Neural-network predictions.

[ML-DFT-r2SCAN] CdMgO2 (space group Pna21, #33): m*_DOS (electrons) = 0.27 mₑ
[ML-r2SCAN+rVV10] IRb3Ag2Bi2 (space group Pm, #6): m*_DOS (electrons) = 0.47 mₑ
[ML-DFT-r2SCAN] Zn2BPN4 (space group Pc): m*_DOS (electrons) = 0.42 mₑ
[ML-DFT-r2SCAN] MgRuO3 (space group P63mc, #186): m*_DOS (electrons) = 6.7 mₑ